monoclinic LaVO4 (lanthanum vanadium oxide) (C2/c, monoclinic); ML-DFT (r2SCAN) (remark: without LO-TO splitting); ω_max(Γ): 874 cm^-1
rhombohedral La2Rh3Al intermetallic (R-3m, rhombohedral), (21-31) surface plane; ML-r2SCAN+rVV10; electron work function: 3.1 eV